Predictions of a model fitted to DFT for materials that may not exist:

formula  symmetry  theory  static k value
Ba2Zr2SeS5  No. 26  ML-r2SCAN and r2SCAN+rVV10  52.6
SrBaNF  No. 160  ML-DFT-r2SCAN  22.8